Values estimated by a neural network for materials that may not exist (not first-principles results).

melt-quenched amorphous La0.81Zn0.19O1.41 was studied in ML-r²SCAN with HSE06's shift (remark: a learned potential made the glass; this method failed a lab check), where its predicted Tauc gap equals 4.57 eV.

amorphous P24Se76 was studied in ML-r²SCAN with HSE06's shift (remark: a learned potential made the glass; this method failed a lab check), where its predicted Tauc gap equals 1.60 eV.

melt-quenched amorphous Hf0.36Y0.35Nb0.29O1.97 was studied in ML-r²SCAN with HSE06's shift (remark: a learned potential made the glass; this method failed a lab check), where its predicted Tauc gap equals 4.49 eV.

melt-quenched amorphous Te0.53Sb0.36As0.11 was studied in ML-r²SCAN with HSE06's shift (remark: a learned potential made the glass; this method failed a lab check), where its predicted Tauc gap equals 0.62 eV.